Task: estimate the ML-r2SCAN with HSE06's shift result for amorphous bismuth-silver-selenium (31 at.% Bi, 12 at.% Ag and 57 at.% Se) (remark: a learned potential made the glass; this method failed a lab check).
Answer: estimated optical band gap E_g from the Tauc plot 1.2 eV

Q: What does ML-r2SCAN with HSE06's shift give for amorphous barium-arsenic-selenium-sulfur (13 at.% Ba, 4 at.% As, 10 at.% Se and 73 at.% S) (remark: a learned potential made the glass; this method failed a lab check)?
A: The estimated optical band gap E_g from the Tauc plot is 2.2 eV.

Q: What does ML-r2SCAN with HSE06's shift give for amorphous Al72Si28 oxide (remark: a learned potential made the glass; this method failed a lab check)?
A: The estimated optical band gap E_g from the Tauc plot is 5.9 eV.

Task: estimate the ML-r2SCAN with HSE06's shift result for titanium-antimony metallic glass (73 at.% Ti and 27 at.% Sb) (remark: a learned potential made the glass; this method failed a lab check).
Answer: estimated optical band gap E_g from the Tauc plot 2.7 eV

Task: estimate the ML-r2SCAN with HSE06's shift result for amorphous Si-doped WO3 (5 cation % Si) (remark: a learned potential made the glass; this method failed a lab check).
Answer: estimated optical band gap E_g from the Tauc plot 3.9 eV

Q: What does ML-r2SCAN with HSE06's shift give for a-Sc18.5Al12.3Hf7.7O61.5 (remark: a learned potential made the glass; this method failed a lab check)?
A: The estimated optical band gap E_g from the Tauc plot is 5.6 eV.

Q: What does ML-r2SCAN with HSE06's shift give for amorphous Sb26Ta15Si6S53 (remark: a learned potential made the glass; this method failed a lab check)?
A: The estimated optical band gap E_g from the Tauc plot is 1.4 eV.

Task: estimate the ML-r2SCAN with HSE06's shift result for a-Al17.9B9.7Si8.2Sr3.1O61 (remark: a learned potential made the glass; this method failed a lab check).
Answer: estimated optical band gap E_g from the Tauc plot 6.5 eV

Q: What does ML-r2SCAN with HSE06's shift give for amorphous Si52Al44P4 oxide (remark: a learned potential made the glass; this method failed a lab check)?
A: The estimated optical band gap E_g from the Tauc plot is 6.5 eV.

Task: estimate the ML-r2SCAN with HSE06's shift result for a-Bi35.7Zr6.8O37.9N19.5 (remark: a learned potential made the glass; this method failed a lab check).
Answer: estimated optical band gap E_g from the Tauc plot 2.4 eV

Q: What does ML-r2SCAN with HSE06's shift give for a-Zr23.6Nb8.3O68.1 (remark: a learned potential made the glass; this method failed a lab check)?
A: The estimated optical band gap E_g from the Tauc plot is 4.4 eV.

Q: What does ML-r2SCAN with HSE06's shift give for a-La24.8Ta9Zr2.2O64 (remark: a learned potential made the glass; this method failed a lab check)?
A: The estimated optical band gap E_g from the Tauc plot is 5.1 eV.

Task: estimate the ML-r2SCAN with HSE06's shift result for amorphous W18Ge4Se39Te39 (remark: a learned potential made the glass; this method failed a lab check).
Answer: estimated optical band gap E_g from the Tauc plot 1.1 eV

Q: What does ML-r2SCAN with HSE06's shift give for amorphous K86Mo14 oxide (remark: a learned potential made the glass; this method failed a lab check)?
A: The estimated optical band gap E_g from the Tauc plot is 3.5 eV.

Task: estimate the ML-r2SCAN with HSE06's shift result for amorphous Co58Mg42 oxide (remark: a learned potential made the glass; this method failed a lab check).
Answer: estimated optical band gap E_g from the Tauc plot 3.7 eV

Task: estimate the ML-r2SCAN with HSE06's shift result for a-Ba34.9Al14.4Si2.1O24.8N23.8 (remark: a learned potential made the glass; this method failed a lab check).
Answer: estimated optical band gap E_g from the Tauc plot 2.6 eV